{"formula": "NiAl(110) on MgCO3(10−14) (calcite structure)", "xc": "ML-r²SCAN+rVV10", "remark": "this method failed a lab check", "work of adhesion (capped at twice the metal surface energy) [J/m2]": 0.420}